Values estimated by a neural network for known or invented materials.

ReAlIn (P4/nmm), (101) surface
functional: ML-r2SCAN
surface energy: 1.47 J/m2

Ca2TiNbO6 (P2_1/m), temp. 300 K
functional: ML-r2SCAN+U
isotopically pure lattice thermal conductivity: 5.5 W/(m K)

F solute in Al at 850 K
functional: ML-r2SCAN
free energy of segregation to grain boundaries: -0.72 eV

Al2Cu14SiAu7 (C2/m)
functional: ML-r2SCAN
bulk modulus: 154 GPa

Zn5OS4 (P-43m)
functional: ML-r2SCAN+rVV10
remark: without LO-TO splitting
top optical phonon: 419 cm-1

Fe(OH)Br (C2/m)
functional: ML-r2SCAN+U and HSE06
static permittivity: 7.4

BiMgVO5 (P-1), Bi–Mg antisite pair, charge: 0
functional: ML-r2SCAN+U
energy to exchange two nearby atoms: 1.60 eV

Be(0001) on LaScO3(100) (orthorhombic perovskite structure)
functional: ML-r2SCAN+rVV10 with HSE06 band edges
electron barrier: 2.04 eV

SrMg2N2(0001) [P-3m1] on top of TaAs2(20-1) [C2/m]
functional: ML-r2SCAN+rVV10
remark: this method failed a lab check
work of separation: 1.12 J/m²

Sc6CdTcSi8O28 (P1)
functional: ML-r2SCAN
shear modulus: 65 GPa

Al0.5Ga0.5As/In0.9375Ga0.0625As0.8125Sb0.1875 heterojunction on GaAs(001)
functional: ML-HSE06 + SOC
remark: this method failed a lab check
electron barrier from the first layer into the second: -0.94 eV

IrP2O5 (P321), (03-32) surface
functional: ML-r2SCAN
work function: 5.80 eV

Li14H11C13Cl7O7 (P-1)
functional: ML-r2SCAN
mean electron mass: 5.0 m_e

TiAl3(112) [I4/mmm]/BeTe(110) [F-43m] interface
functional: ML-r2SCAN+rVV10 with HSE06 band edges
remark: this method failed a lab check
electron barrier: 1.26 eV

Ba2As2O7 (Cmcm), at 300 K
functional: ML-r2SCAN
isotopically pure lattice thermal conductivity: 1.67 W/(m K)

ThN(100) [Fm-3m] on top of AlGaAs2(112) [P-4m2] [zincblende (110)]
functional: ML-r2SCAN+rVV10
remark: this method failed a lab check
work of separation: 1.57 J/m²